These calculated values have been blurred a little, so none is exact

3C-SiC (space group F-43m), Al on Si's site next to Al on Si's site by approximate HSE06 (remark: Al_Si(0) may not be converged) → binding energy (positive if they attract) (between neutral defects) 0.04 eV
wurtzite GaN, Sn-on-Ga substitution paired with an As-on-N substitution by approximate HSE06 → binding energy (positive if they attract) (between neutral defects) 0.18 eV
HfO2 (space group Pca21), Y on Hf's site next to a vacancy of O by approximate HSE06 → binding energy (positive if they attract) (between neutral defects) 3.96 eV
rhombohedral perovskite LaAlO₃, vacancy on the O sublattice paired with a vacancy on the O sublattice by approximate HSE06 → transition level above valence band (+2/+1) 3.94 eV
wurtzite ZnO (space group P6₃mc), vacancy on the Zn sublattice paired with a vacancy on the Zn sublattice by approximate HSE06 (remark: the host may rearrange around v_Zn–v_Zn(-1)) → binding energy (positive if they attract) (v_Zn(-1) + v_Zn(0) → v_Zn–v_Zn(-1)) 1.76 eV
beta-Ga₂O₃ (space group C2/m), Zn-on-Ga substitution paired with a Hf-on-Ga substitution by approximate HSE06 → transition level below conduction band (+1/0) 3.3 eV
diamond-cubic Ge (space group Fd3̄m), F at an interstitial site paired with Sn at a substitutional site by approximate HSE06 → binding energy (positive if they attract) (between neutral defects) 0.4 eV
bixbyite In2O3 (space group Ia-3), C on O's site next to C on O's site by approximate HSE06 (remark: C_O–C_O(+8) is lower with its parts further apart; C_O–C_O(+8) may not be converged; C_O–C_O(+6) may not be converged; a level of C_O–C_O may be missing) → transition level above valence band (+8/+6) 0.18 eV
wurtzite AlN, Zr-on-Al substitution paired with a Si-on-Al substitution by approximate HSE06 (remark: the host may rearrange around Si_Al–Zr_Al(-1); the host may rearrange around Si_Al–Zr_Al(-2)) → transition level below conduction band (-1/-2) 0.39 eV
alpha-Al₂O₃, Ge-on-Al substitution paired with a Cl-on-O substitution by approximate HSE06 → transition level above valence band (+2/0) 4.39 eV
α-quartz SiO₂, Li at an interstitial site paired with a Sn-on-Si substitution by approximate HSE06 → transition level above valence band (+1/0) 4.71 eV
β-Si₃N₄, H at an interstitial site paired with a Ti-on-Si substitution by approximate HSE06 (remark: some electrons of Ti_Si–H_i(-3) may be the host's own) → transition level above valence band (-2/-3) 6.13 eV